Estimates, from a fitted model

Columns: ML-estimated room-temperature resistivity [μΩ cm]; ML-estimated Young's modulus [GPa]
Nb0.99V0.01AuSi: 103, 212
Zr0.98Mg0.02H1.96: 40.1, 81
SnPdC: 68, 112
BY2: 66, 84
Ti2Sb3 [Cmce]: 106, 128
ScFePt: 94, 146
LiTi3Sn3Pd6: 121, 109
PdRuFe0.005Co0.245Sb: 118, 149